{"compound": "O12 P2 Rb2 Te1 W1", "space_group": "C2", "method": "ML-r²SCAN+U", "shear modulus [GPa]": 33.5}
{"compound": "C12H14ClF5O4", "space_group": "P-1", "method": "ML-HSE", "estimated band gap [eV]": 5.15}
{"compound": "half-Heusler HfCoAs(110) slab", "method": "ML-r²SCAN+rVV10", "surface energy [J/m2]": 2.33}
{"compound": "orthorhombic inverse perovskite Sr3SiO", "system": "Sb atom occupying an O lattice site", "method": "ML-r²SCAN+rVV10 with HSE06 band edges", "remark": "further charges may be stable", "transition level above valence band (+1/0) [eV]": 0.27}
{"compound": "N4 Si1 Sn1 Zn2", "space_group": "Pc", "system": "temperature: 300", "method": "ML-r²SCAN", "mean lattice thermal conductivity with one isotope of each element at 300 K by the Boltzmann equation in r2SCAN [W/(m K)]": 37}
{"compound": "Ge9 In4 N20 Th3(100) slab", "space_group": "P42/mmc", "system": "from the bulk band edges", "method": "ML-r²SCAN", "ionization potential [eV]": 5.30}
{"compound": "Cs1 Pu1 Se3 Zn1", "space_group": "Pccm", "method": "ML-r²SCAN", "electronic permittivity by r2SCAN": 5.46}
{"compound": "Ca4 Ge8 Ir2 Mg7 Ni3", "space_group": "P3", "method": "ML-r²SCAN", "shear modulus [GPa]": 39.7}